Compound	Space group	System	Method	Remark	Transition level above valence band (+1/0) [eV]
HgLi₂SiSe₂S₂	Fmm2	Sr substituting for Se	ML-HSE06	further charges may be stable	1.6